Rough figures, taken from calculations and perturbed at random

AlN, substitutional calcium on the aluminum site paired with substitutional beryllium on the aluminum site | approximate HSE06 | transition level below conduction band (0/-1): 4.79 eV